# Approximate values from a learned model for real and hypothetical materials (not calculations)

With ML-r2SCAN meta-GGA, we obtain for the hafnium gold antimonide Hf3Au4Sb4 in No. 121 a refractive index of 4.4.